Learned estimates of DFT results for known or invented materials (not calculations):

formula, symmetry, system, functional, result
AgAlGe2O6, C2/c, at 300 K, ML-r²SCAN, κL (isotopically pure) 1.56 W m⁻¹ K⁻¹
Ce2InCuAs4S7, P42_12, evaluated at temperature T = 300 K, ML-r²SCAN, κL (isotopically pure) 0.80 W m⁻¹ K⁻¹
CuInYO4, P4_122, evaluated at temperature T = 300 K, ML-r²SCAN, κL (isotopically pure) 5.8 W m⁻¹ K⁻¹
AuGeNbO5, R-3m, evaluated at temperature T = 300 K, ML-r²SCAN, κL (isotopically pure) 4.1 W m⁻¹ K⁻¹
Ag4FeGe2S7, C2, evaluated at temperature T = 300 K, ML-r²SCAN, κL (isotopically pure) 0.51 W m⁻¹ K⁻¹
BeH2Se2O8, P21/c, at 300 K, ML-r²SCAN, κL (isotopically pure) 1.63 W m⁻¹ K⁻¹
RuGaTaO6, P4_2nm, evaluated at temperature T = 300 K, ML-r²SCAN, κL (isotopically pure) 11.4 W m⁻¹ K⁻¹
CsLiO, P63, at 300 K, ML-r2SCAN+U, κL (isotopically pure) 1.62 W m⁻¹ K⁻¹
Cs2In10Ba3Te19, C2, temperature: 300, ML-r2SCAN+rVV10, "average lattice thermal conductivity κL at 300 K without isotope scattering (Boltzmann transport equation, r2SCAN) 0.291 W m⁻¹ K⁻¹"
Ba2Mg2AsPO, Cm, evaluated at temperature T = 300 K, ML-r²SCAN, κL (isotopically pure) 3.23 W m⁻¹ K⁻¹
Fe5Ti3O12, P1, evaluated at temperature T = 300 K, ML-r2SCAN+U, κL (isotopically pure) 5.7 W m⁻¹ K⁻¹
Zn4Ga11Cu3Se16S6, I-42d, temperature: 300, ML-r2SCAN+rVV10, "average lattice thermal conductivity κL at 300 K without isotope scattering (Boltzmann transport equation, r2SCAN) 6.0 W m⁻¹ K⁻¹"